Estimated by a model fitted to DFT

Substitutional germanium next to a manganese interstitial defect (Ge_Si–Mnᵢ) in Si (silicon) was studied in estimated HSE, where its pairing energy (Fermi energy at the conduction band edge, isolated defects minus complex) equals 0.02 eV.

Sodium substituting for tin next to a hydrogen interstitial defect (Na_Sn–Hᵢ) in rutile tin dioxide (P4₂/mnm, no. 136) was studied in estimated HSE (remark: shallow levels aren't counted), where its (0/−) acceptor level above the valence band equals 0.91 eV.

Within ML-HSE, magnesium substituting for aluminum next to a chromium interstitial defect (Mg_Al–Crᵢ) in AlN (aluminum nitride) (remark: shallow levels aren't counted) is found to have a (0/−) acceptor level above the valence band of 4.52 eV.

Mn migration by the interstitial mechanism in HfSiO4 (I41/amd) (zircon-type, charge +3) was studied in ML-r²SCAN, where its migration barrier equals 0.72 eV.

Within ML-predicted HSE, beryllium substituting for hafnium next to tantalum substituting for hafnium (BeHf–TaHf) in monoclinic hafnium oxide (P2₁/c, no. 14) (remark: shallow levels aren't counted) is found to have a (2−/3−) triple acceptor level above the valence band of 5.54 eV.

Boron substituting for silicon next to gallium substituting for silicon (BSi–GaSi) in 3C-silicon carbide was studied in ML-predicted HSE, where its pairing energy (B_Si⁰ + Ga_Si⁻ → (B_Si–Ga_Si)⁻, isolated defects minus complex) equals 0.18 eV.

Within ML-predicted HSE, substitutional phosphorus next to an oxygen interstitial defect (P_C–Oᵢ) in cubic C (carbon) (Fd-3m, no. 227) (remark: shallow levels aren't counted) is found to have a (+/−) transition level above the valence band of 2.57 eV.

Migration of the gold interstitial in AlAs (aluminum arsenide) (q = +1) was studied in ML-HSE, where its migration barrier equals 0.4 eV.

Migration of the cobalt interstitial in monoclinic zirconia (P2₁/c, no. 14) (q = +2) was studied in surrogate r²SCAN, where its migration barrier equals 3.16 eV.

Within estimated HSE, calcium substituting for aluminum next to a manganese interstitial defect (Ca_Al–Mnᵢ) in α-alumina (R-3c, no. 167) is found to have a pairing energy (Ca_Al⁻ + Mnᵢ³⁺ → (Ca_Al–Mnᵢ)²⁺, isolated defects minus complex) of 1.76 eV.

Within ML-estimated HSE, migration of the palladium interstitial in bulk 2H-tungsten diselenide (P6₃/mmc, no. 194) (q = 0) is found to have a migration barrier of 1.02 eV.

Within surrogate HSE, lutetium substituting for hafnium next to magnesium substituting for hafnium (LuHf–MgHf) in monoclinic ordered Hf₀.₅Zr₀.₅O₂ (Pc, no. 7) (modeled as an ordered alloy) is found to have a pairing energy (Fermi energy at mid-gap, isolated defects minus complex) of -0.26 eV.

As on Ga's site next to a vacancy of Ga in wurtzite GaN (P63mc) was studied in ML-predicted HSE, where its pairing energy (As_Ga²⁺ + V_Ga³⁻ → (As_Ga–V_Ga)⁻, isolated defects minus complex) equals 3.08 eV.

As on Si's site next to interstitial Si in α-quartz SiO2 (P3221) was studied in surrogate HSE, where its pairing energy (As_Si⁻ + Siᵢ⁰ → (As_Si–Siᵢ)⁻, isolated defects minus complex) equals 2.18 eV.

Within estimated r²SCAN, migration of the phosphorus interstitial in ZnO (zinc oxide) (q = +1) is found to have a migration barrier of 1.16 eV.

Arsenic substituting for gallium next to beryllium substituting for gallium (AsGa–BeGa) in monoclinic gallium oxide was studied in surrogate HSE (remark: shallow levels aren't counted), where its (+/−) transition level above the valence band equals 3.31 eV.

Within ML-predicted HSE, O on N's site next to Y on Si's site in Si2N2O (Cmc21) is found to have a pairing energy (neutral pair from neutral constituents, isolated defects minus complex) of 5.59 eV.

Si on Ga's site next to interstitial C in zinc-blende GaSb (F-43m) was studied in surrogate HSE, where its pairing energy (Si_Ga⁺ + Cᵢ⁰ → (Si_Ga–Cᵢ)⁺, isolated defects minus complex) equals 0.51 eV.

C on O's site next to Mg on Ge's site in alpha-quartz GeO2 (P3121) was studied in estimated HSE (remark: shallow levels aren't counted), where its (−/2−) double acceptor level above the valence band equals 4.82 eV.

Within surrogate HSE, lanthanum substituting for zirconium next to tin substituting for zirconium (LaZr–SnZr) in zircon (ZrSiO₄) is found to have a pairing energy (La_Zr⁰ + Sn_Zr⁰ → (La_Zr–Sn_Zr)⁰, isolated defects minus complex) of 0.2 eV.

Within surrogate HSE, migration of the sulfur interstitial in rhombohedral yttrium oxyfluoride (R-3m, no. 166) (q = 0) is found to have a migration barrier of 1.14 eV.

Migration of the gold interstitial in orthorhombic yttrium fluoride (Pnma, no. 62) (q = -1) was studied in estimated r²SCAN, where its migration barrier equals 0.96 eV.

Within ML-estimated HSE, boron substituting for silicon next to a nitrogen interstitial defect (B_Si–Nᵢ) in zinc-blende Si₀.₅Ge₀.₅ (modeled as an ordered alloy) is found to have a pairing energy (B_Si⁻ + Nᵢ⁺ → (B_Si–Nᵢ)⁰, isolated defects minus complex) of 0.94 eV.

Molybdenum substituting for aluminum next to rhenium substituting for lanthanum (MoAl–ReLa) in rhombohedral lanthanum aluminate was studied in ML-estimated HSE, where its pairing energy (neutral pair from neutral constituents, isolated defects minus complex) equals 0.91 eV.

Within ML-estimated HSE, sodium substituting for gallium next to a copper interstitial defect (Na_Ga–Cuᵢ) in GaAs (gallium arsenide) is found to have a pairing energy (Fermi energy at the valence band edge, isolated defects minus complex) of 0.65 eV.

Al on Cd's site next to Ge on Cd's site in zinc-blende CdTe (F-43m) was studied in ML-HSE (remark: shallow levels aren't counted), where its (3+/+) transition level above the valence band equals 0.57 eV.

Within ML-HSE, a hydrogen interstitial defect next to a manganese interstitial defect (Hᵢ–Mnᵢ) in cuprite (cuprous oxide) is found to have a pairing energy (neutral pair from neutral constituents, isolated defects minus complex) of 1.29 eV.

Within estimated HSE, Ti migration by the interstitial mechanism in MgO (Fm-3m) (rock-salt, charge 0) is found to have a migration barrier of 0.64 eV.